# Surrogate-model predictions

We ran ML-HSE06 on löllingite (As2Fe) and found that its electronic permittivity is 17.